Predictions of a model fitted to DFT for materials that may not exist.

We ran ML-r2SCAN+rVV10 on rhombohedral Mg10Mn5C4N6 [R32, rhombohedral] and found that its plasma energy is 1.4 eV.
We ran ML-r2SCAN+rVV10 with HSE06 band edges on cubic LaPd3(100) on SnSe(010) [Cmcm] (remark: this method failed a lab check) and found that its n-type Schottky barrier height is 0.1 eV.
We ran ML-r2SCAN on Se solute in Ir at 650 K and found that its intergranular segregation free energy is -1.4 eV.
When monolayer Bi2Se3 on TiSe2 is calculated with ML-r2SCAN+rVV10 with HSE06 band edges (remark: this method failed a lab check), the n-type Schottky barrier height is 0.0 eV.
When monoclinic CsTa2TlO6 [P2_1/c, monoclinic] is calculated with ML-r2SCAN+rVV10, the E_form is -2.7 eV atom⁻¹.
When K2MoF6 [Fm-3m] is calculated with ML-r2SCAN+U, the average electron effective mass is 19 m0.
When MgRuNi2La4 [R-3m] is calculated with ML-r2SCAN, the modulus of rigidity (G) is 18 GPa.
When orthorhombic TlO(OH) [Cmc2_1, orthorhombic] is calculated with ML-evGW0, the estimated E_g is 1.8 eV.
We ran ML-r2SCAN+rVV10 on monoclinic Ba2Zr3O8 [C2/m, monoclinic] (remark: without LO-TO splitting) and found that its top zone-centre optical mode is 649 1/cm.
We ran ML-r2SCAN on YNiNb11 [C2/m] and found that its plasma energy is 3.5 eV.
We ran ML-r2SCAN+rVV10 with HSE06 band edges on Nb(110) on CaMoO4(112) (scheelite structure) and found that its n-type Schottky barrier height is 0.6 eV.
We ran ML-r2SCAN+rVV10 on amorphous titanium zirconium oxide (Zr/(Ti+Zr) = 0.25) (remark: a learned potential made the glass) and found that its elastic modulus (E) is 129 GPa.